Machine-learning estimates, not calculations

We ran surrogate HSE06 on Li on Al's site next to a vacancy of Al in α-Al2O3 in R-3c and found that its complex binding energy for neutral pair from neutral constituents (positive = bound) is 1.45 eV.

When Pd on Si's site next to interstitial Cr in diamond cubic Si in Fd-3m is calculated with surrogate HSE06, the complex binding energy for Fermi energy at the conduction band edge (positive = bound) is 1.35 eV.